Estimates, from a fitted model

# ML-estimated volume per atom [Å³]; ML-estimated Debye temperature θ_D [K]; ML-estimated highest zone-centre phonon frequency [cm-1]
KAsH$_3$O$_3$Cl [P2$_1$/c], 14.73 260 2211
Rb$_2$SrLa$_4$Se$_8$, 31.1 200 197
K$_3$PtHS$_2$Cl$_2$N$_6$, 19.22 220 2085
LiC$_4$ClO$_2$F$_6$, 13.24 220 1694
K2Rb2TeO5, 18.57 270 649
Co$_{2.99}$Mn$_{0.01}$AgZnO$_6$, 10.26 390 677
KErW2O8, 13.02 320 931
BaNdAlO$_4$, 14.27 430 754
CsEuO$_2$, 19.74 250 442
Rb3Cu3HgI2Cl9, 29.1 150 322
K$_2$Ni$_{11.85}$Hg$_{0.15}$As$_7$, 14.42 310 300
LaSeBr, 29.6 200 204
Ca$_2$ZrTiGe$_2$O$_{10}$, 12.60 480 863
Cs$_2$ZnN$_4$O$_8$, 15.59 230 1400
Nb$_2$As$_{0.8}$Te$_{0.2}$C, 14.56 460 615
BSbH4NO4F, 10.14 320 3124